Estimated by a model fitted to DFT

cubic SrHg(110)/tetragonal CuInS2(103) interface by surrogate r2SCAN+rVV10 (remark: this method failed a lab check: work of separation) -> W_sep 1.9 J m⁻²
α-W(100)/monoclinic NbAs2(10-1) interface by surrogate r2SCAN+rVV10 -> W_sep 3.6 J m⁻²
rhombohedral CaSnF6(01-12)/rhombohedral InF3(01-12) interface by surrogate r2SCAN+rVV10 -> W_sep 1.4 J m⁻²
L12 CuAu3(100)/rock-salt GdSb(100) interface by surrogate r2SCAN+rVV10 -> W_sep 1.9 J m⁻²
Pm-3m LuMg(111) on P4/nmm TmOI(001) by surrogate r2SCAN+rVV10 (remark: this method failed a lab check: work of separation) -> W_sep 0.9 J m⁻²
I4/m Nb5Te4(110) on Cmcm LaRh(001) by surrogate r2SCAN+rVV10 -> W_sep 1.3 J m⁻²
CaCu5-type YCo5(0001)/trigonal SrMg2Sb2(0001) interface by surrogate r2SCAN+rVV10 (remark: this method failed a lab check: work of separation) -> W_sep 2.5 J m⁻²
γ′-Cu3Al(021)/tetragonal Sr2Nb5O9(001) interface by surrogate r2SCAN+rVV10 -> W_sep 1.5 J m⁻²
hexagonal Ti(10-11)/rhombohedral LaAlO3(10-14) interface by surrogate r2SCAN+rVV10 (remark: this method failed a lab check: work of separation) -> W_sep 2.4 J m⁻²
Cm AlGa3N4(010) [wurtzite (11-20)] on P4/nmm SnO(001) by surrogate r2SCAN+rVV10 -> W_sep 0.8 J m⁻²
tetragonal ZnSnP2(101)/zircon-type NbBO4(100) interface by surrogate r2SCAN+rVV10 -> W_sep 0.6 J m⁻²
rhombohedral RbTmS2(10-14)/chalcopyrite AgGaTe2(110) interface by surrogate r2SCAN+rVV10 -> W_sep 0.5 J m⁻²